Learned estimates of DFT results

Task: estimate the ML-r2SCAN+rVV10 result for MgHg2Se2S (space group #36) (at 300 K).
Answer: percent of lattice heat conduction due to interband phonon tunneling 26.2

Q: What does ML-r2SCAN shifted to the HSE06 gap give for RbTh2(VO4)3 (space group #15)?
A: The long-wavelength refractive-index anisotropy is 0.064.

Task: estimate the ML-r2SCAN+rVV10 result for Au(111) on WO3(010) (monoclinic tungsten trioxide structure) (remark: this method failed a lab check).
Answer: contact angle 132 degrees

Q: What does ML-DFT-r2SCAN give for LuNi2Sn (space group Fm-3m)?
A: The elastic stiffness C11 is 180 GPa.